Estimates, from a fitted model

# ML-estimated melting temperature [K]; ML-estimated incompressibility [GPa]; ML-estimated heat conductivity [W m⁻¹ K⁻¹]; ML-estimated Debye θ [K]; ML-estimated formation enthalpy per atom [eV/atom]
CrLiSi is 1400, 68, 7.6, 507, -0.25
K3Ga3Si7S20 is 1100, 26.7, 1.34, 278, -1.04
Ti₀.₉Nb₀.₁O₀.₀₀₂₁ is 1600, 106, 11.7, 321, -0.03
PCCl is 320, 7.4, 4.07, 158, 0.25
Rb₁.₈Cs₀.₂TeBr₆ is 960, 14.7, 0.435, 129, -1.17
Rb₂GeBr₆ is 750, 13.5, 0.58, 133, -1.34
LuW₂ is 2800, 183, 23.6, 265, -0.02
BaCa₅ is 950, 15.2, 46.9, 188, -0.02
praseodymium borate is 1800, 120, 2.66, 465, -3.40
HoS₀.₉₉₄H₀.₀₀₆ is 2600, 100, 33.4, 264, -2.26
CoBi₄ is 630, 44.1, 6.4, 125, 0.07
CaZn₃Sn₃Cl₂₀ is 560, 13.9, 0.84, 179, -1.39
Sr₂Ni(FeO₂)₆ is 1700, 125, 3.53, 444, -1.99
Ce₆AlP₃O₁₈ is 2100, 130, 2.65, 442, -3.52
europium dibromide is 1000, 28.8, 1.02, 162, -2.38
Nb₅₇Ru₁₃ is 2200, 206, 54, 353, -0.17